Within ML-r²SCAN, the (10-10) surface of IrPd3 (P63/mmc) is found to have an adsorption energy of C by r2SCAN of 2.03 eV.

Vacancy-mediated O self-diffusion in GeO2 (#136) (path: the easiest) was studied in ML-r²SCAN on a learned potential's paths, where its migration barrier equals 1.77 eV.

Within ML-r²SCAN, a Fe4CoB2Ge(102) slab (#140) is found to have a surface energy of 1.99 J/m².

Na3In3SnBi3 (#12) was studied in ML-r²SCAN+rVV10, where its bulk modulus equals 29.5 GPa.

SrHg4O5 (#87) was studied in ML-r²SCAN, where its predicted band gap equals 0.00 eV.

the β-(Al0.375Ga0.625)2O3–β-AlIn0.5Ga0.5O3 heterointerface on β-Al0.25In0.25Ga1.5O3(001) was studied in an ML model of a dielectric-dependent hybrid + SOC (remark: this method failed a lab check), where its hole barrier from the first layer into the second equals -0.04 eV.

Within ML-r²SCAN+rVV10, amorphous Si78Pd12Ti10 oxide (remark: a learned potential made the glass) is found to have a density of 2.64 g/cm³.

Within ML-r²SCAN, amorphous SiO2/HfO2 with an oxide layer of 75% Ta and 25% Sn (remark: a learned potential made the glass; this method failed a lab check; the HfO2 is largely crystalline) is found to have a threshold shift of -0.218 V.

A Nb atom occupying a Zr lattice site (Nb_Zr) in ZnZrN2 (#156) was studied in ML-DD-RSH-CAM (remark: further charges may be stable), where its transition level above valence band (0/-1) equals 2.76 eV.

a NGaO3(001) slab (#54) was studied in an ML model of the study of adsorption in HSE06 (starting from r²SCAN's structures), where its adsorption energy of CO by HSE06 equals -0.25 eV.

Within ML-r²SCAN+rVV10, Sr14Sb2AuN3 (#65) is found to have a shear modulus of 19.3 GPa.

Ni59Sc41 glass was studied in ML-r²SCAN (remark: a learned potential made the glass), where its formation energy equals -0.37 eV/atom.

Within ML-HSE06 + SOC, the AlGaSb (Al fraction 0.625)–InAlAs (In fraction 0.75) heterointerface on GaSb(001) (remark: this method failed a lab check) is found to have a hole barrier from the first layer into the second of 0.39 eV.

Within ML-r²SCAN, YNbO4 (#141) is found to have a hole mass of 3.03 m_e.

Ni2Si on AlN(10-10) was studied in ML-r²SCAN with HSE06 band edges (remark: this method failed a lab check), where its electron barrier equals 2.71 eV.

monoclinic alumina (100)/tetragonal tristrontium silicate (110) was studied in ML-r²SCAN+rVV10 with HSE06 band edges, where its valence offset (film less substrate) equals -1.93 eV.

Within ML-r²SCAN and r²SCAN+rVV10, BaCa2Sb2 (#164) is found to have a static dielectric constant of 12.5.

Within ML-r²SCAN, erbium monosilicide deposited on α-Ga2O3 (0001) is found to have an interface energy of -5.20 J/m².

Within ML-r²SCANh, Ag8Hf4(NbO4)(PO4)7 (#1) is found to have a predicted band gap of 3.33 eV.

Within ML-r²SCAN, Ti54Si16Ta30 glass (remark: a learned potential made the glass; the modulus is about 15% above a fully relaxed glass's) is found to have a Young's modulus of 130 GPa.

amorphous Hf82Si18 oxynitride with 49% N was studied in ML-r²SCAN with HSE06's shift (remark: a learned potential made the glass; this method failed a lab check), where its predicted Tauc gap equals 3.46 eV.

hexagonal zinc oxide (0001)A with a hexagonal neodymium (0001) overlayer was studied in ML-r²SCAN+rVV10 with HSE06 band edges (remark: this method failed a lab check; 4f levels left out), where its electron barrier equals 0.10 eV.

A Zn atom occupying a Ge lattice site (Zn_Ge) in GeS (#62) was studied in ML-r²SCAN+rVV10 with HSE06 band edges (remark: further charges may be stable), where its transition level above valence band (0/-1) equals 1.39 eV.

monolayer WS2 on ZrSiSe was studied in ML-r²SCAN+rVV10 with HSE06 band edges (remark: this method failed a lab check), where its electron barrier equals 1.16 eV.

Ag5LaF8 (#82) was studied in ML-HSE06, where its predicted band gap equals 2.62 eV.

33.3Bi2O3-45.3SiO2-21.3TiO2 glass (mol%) was studied in ML-r²SCAN+rVV10 (remark: a learned potential made the glass), where its density equals 6.13 g/cm³.

Within ML-r²SCAN, the (11-20) surface of Ca4Sc4Zn2Pd (P3m1) is found to have a work function of 2.99 eV.

bilayer CaAl2Te4 was studied in ML-r²SCAN+rVV10 (remark: this method failed a lab check), where its work of separation equals 0.230 J/m².

The (001) surface of RbSmZnTe3 (Cmcm) was studied in ML-r²SCAN+rVV10 (remark: 4f levels left out), where its ionization potential equals 4.96 eV.

Within ML-r²SCAN+rVV10, Zr(0001) on BeO(11−20) (wurtzite structure) (remark: this method failed a lab check) is found to have a work of separation of 1.27 J/m².

Within ML-r²SCAN+rVV10, amorphous Hf56Ta32Sc12 oxide (remark: a learned potential made the glass) is found to have a density of 8.44 g/cm³.

a Ca2CuHfSe5(100) slab (#1) was studied in ML-r²SCAN+rVV10, where its work function equals 5.44 eV.